Estimates, from a fitted model

Table. ML-estimated band gap E_g [eV].
SnZrTe4, 0.36
CoGdO3, 1.27
Mg0.2Zn0.8Cd2HgSe4, 1.29
Ag2Cr0.97Al0.03O4, 1.74
CsGdGeS4 (P212121), 3.47
MgGa2Se1.22S0.78Te2, 2.23
Ti3Dy2Li2O10, 3.52
GdKCs2I6, 3.40